These calculated values have been blurred a little, so none is exact.

Within the approximate r2SCAN approximation, the segregation energy per defect for a Σ3(111) grain boundary in Mo with N for its roomy atom takes the value about -2.13 eV.
The approximate r2SCAN+rVV10 with HSE06 band edges result for the VBM of MoSeTe relative to PtSeTe of monolayer PtSeTe stacked on monolayer MoSeTe (remark: this method failed a lab check: barrier for holes) is about -0.46 eV.
Property: energy of the highest saddle point for an impurity jump; system: vacancy-mediated gold diffusion on the nickel sublattice in nickel (Fm3̄m, fcc); approximate r2SCAN value: about 1.34 eV.
The approximate HSE06 result for the transition level (-/4-) below E_c of the silicon–vacancy complex (Si(Al)–V(O)) in theta-alumina (remark: Si_Al–v_O(-4) can rearrange into a lower defect; some electrons of Si_Al–v_O(-4) may be the host's own; Si_Al–v_O(-4) may not be converged) is -0.18 eV.
Question: For Ar migration by the interstitial mechanism in YOF (R-3m, rhombohedral, charge 0), what is the ΔE_m for migration in the (0 0 1) plane in approximate HSE06? Answer: 0.8 eV.
The approximate r2SCAN with HSE06 band edges data give the n-type barrier height for ScRh on top of F-terminated diamond(001) (remark: this method failed its lab check) as about 0.47 eV.
Estimated E_bind (neutral pair from neutral constituents, energy released on pairing) for the fluorine–nitrogen complex (F(O)–N(O)) in quartz-type germanium dioxide (remark: F_O–N_O(0) has rearranged away from the named sites) (approximate HSE06): about 4.6 eV.
